- melt-quenched amorphous gallium-antimony-sulfur (29 at.% Ga, 45 at.% Sb and 26 at.% S): ML-r²SCAN+rVV10 (remark: a learned potential made the glass) formation energy -0.22 eV atom⁻¹
- BL Sr<sub>2</sub>CoO<sub>2</sub>Br<sub>2</sub>: ML-r²SCAN+rVV10 (remark: this method failed a lab check) work of separation W<sub>sep</sub> 0.334 J/m2
- single-layer WSe<sub>2</sub>/Ag(111) interface: ML-r²SCAN+rVV10 unrelaxed W<sub>sep</sub> 0.64 J/m2
- Sr<sub>4</sub>La<sub>4</sub>Co<sub>3</sub>Rh<sub>3</sub>W [Cm, No. 8]: ML-r2SCAN bulk modulus B<sub>0</sub> 35.0 GPa
- RbNb3Se3 [P21/m], (10-1) surface: ML-r²SCAN+rVV10 surface energy 0.32 J/m2
- melt-quenched amorphous Zn/W-doped Ta<sub>2</sub>O<sub>5</sub> (13 cation % Zn and 11 cation % W): ML-r²SCAN+rVV10 (remark: a learned potential made the glass) elastic modulus 82 GPa
- Ba(110) bonded to LaInO<sub>3</sub>(010): ML-r²SCAN+rVV10 with HSE06 band edges Schottky barrier Φ<sub>n</sub> 0.95 eV
- Sc<sub>4</sub>Rh<sub>7</sub>As<sub>6</sub> [Im-3m, No. 229], (3 2 1) surface: ML-r2SCAN surface energy 1.36 J/m2